Estimates from a network trained on simulations for possibly hypothetical materials

1. Ca2MgIr2In3 [#8]: ML-r2SCAN maximum ρλ over the transport axes 36.7 ×10⁻¹⁶ Ω m²
2. HfV2Zn [P4/mmm]: ML-r2SCAN maximum ρλ over the transport axes 43.5 ×10⁻¹⁶ Ω m²
3. La4AsP2 [#63]: ML-r2SCAN+rVV10 maximum ρλ over the transport axes 81 ×10⁻¹⁶ Ω m²
4. CaCo6Ir3N3 [#142]: ML-r2SCAN maximum ρλ over the transport axes 42.2 ×10⁻¹⁶ Ω m²